Task: estimate the ML-r²SCAN result for FeLi₆In (P4/mmm).
Answer: RMS Fermi velocity 5.0 ×10⁵ m/s

Task: estimate the ML-r²SCAN result for Sc20Zn6Pd4Pt25 (F222).
Answer: cohesive energy Ec including the spin-orbit interaction 5.4 eV atom⁻¹

Q: What does ML-HSE06 give for Fr3LaSc2O6 (P4/n)?
A: The magnetic moment is 0.00 μ_B/atom.

Task: estimate the ML-r²SCAN result for Ca₂Mg₄Ir₉W₉ (R3̄m).
Answer: spin polarization P at the Fermi energy -1 %

Task: estimate the ML-r²SCAN+rVV10 result for ScZrMg3 (C2/m).
Answer: width of the energy range where the principal components of Re ε differ in sign 0.00 eV

Task: estimate the ML-r²SCAN with HSE06 band edges result for YZn₁₂/Ge(111) (remark: this method failed a lab check).
Answer: p-type Schottky barrier 0.1 eV

Q: What does ML-r²SCAN give for Sr2Ir4GaLa3 (P-4m2)?
A: The resistivity × MFP, worst axis is 54 ×10⁻¹⁶ Ω m².

Task: estimate the ML-r²SCAN result for SrPt₄Ga₆ (P6̄m2).
Answer: bulk modulus B 130 GPa

Task: estimate the ML-r²SCAN with spin–orbit coupling result for CaAg₂F₈ (I4̄).
Answer: spin splitting ΔCB 0 meV

Q: What does ML-r²SCAN give for Fe₃Ni₄AgP₄ (Amm2)?
A: The spin polarization of the current is 29 %.

Task: estimate the ML-r²SCAN result for CaSr₂ScCo (P4/mmm).
Answer: RMS Fermi velocity 2.9 ×10⁵ m/s

Q: What does ML-r²SCAN give for the Sr₂Pd(PO₄)₂ (101) surface (C2/m) (from the bulk band edges)?
A: The electron affinity is 3.5 eV.

Q: What does ML-r²SCAN give for Au3B2 (P4/mbm)?
A: The 700–1350 nm absorption cross section per volume of a sphere in water in the small-particle limit is 5.3 μm²/μm³.

Task: estimate the ML-PBEsol+U result for Ti₃Mn₂O₈ (P2₁2₁2).
Answer: optical polarizability 22 Å³ per formula unit

Q: What does ML-r²SCAN give for AlBi2O6 (P42/mnm)?
A: The E_coh is 4.3 eV atom⁻¹.

Q: What does ML-r²SCAN give for ZrFeCoNi₁₅Sb₆ (P4/nmm)?
A: The min(E_non-FM) − EFM is -5 meV per magnetic atom.

Task: estimate the ML-r²SCAN with spin–orbit coupling result for Rb₅WI₃Cl₂O₂ (P1̄).
Answer: VB spin splitting 0.0 meV

Task: estimate the ML-r²SCAN result for SrGeSn (P63/mmc).
Answer: predicted band gap in the presence of spin-orbit coupling 0.0 eV

Task: estimate the ML-r²SCAN result for ZrZnGa₃ (I4mm).
Answer: minimum reflectance of the dip 57 %

Q: What does ML-r²SCAN+rVV10 give for Cs₂GaSiSbSe₁₀ (R3̄)?
A: The width of the largest phonon bandgap is 97 cm-1.

Task: estimate the ML-r²SCAN result for La₂Al₃Ge₃ (Pmmm).
Answer: interband contribution to ε2 at 0.75 eV 63

Task: estimate the ML-r²SCAN result for In6Re2Bi2B6C (I4mm).
Answer: mean atomic volume 18 A^3/atom

Q: What does ML-r²SCAN give for HfRh6Ge6 (Immm)?
A: The reflectance at a wavelength of 633 nm is 51 %.

Q: What does ML-r²SCAN+rVV10 give for non-crystalline boron zinc oxide (Zn/(B+Zn) = 0.33) (remark: a learned potential made the glass)?
A: The mean cationic coordination number ⟨CN⟩ is 3.6.